These calculated values have been blurred a little, so none is exact

| Formula | Space group | Case | Method | Remark | Result |
|---|---|---|---|---|---|
| monoclinic hafnium oxide | - | copper–silicon complex (Cu_i–Si_Hf) | approximate HSE06 | - | charge-state transition level (+2/+3) referenced to the VBM 0.7 eV |
| α-Al2O3 | R-3c | N on O's site next to interstitial H | approximate HSE06 | - | charge-state transition level (+1/+2) referenced to the VBM 0.54 eV |
| ordered Hf0.5Zr0.5O2 | No. 7 | yttrium-on-zirconium substitution (Y_Zr), ordered arrangement of the alloy atoms | approximate HSE06 | the host may rearrange around Y_Zr(+1) | charge-state transition level (0/+1) referenced to the VBM 0.38 eV |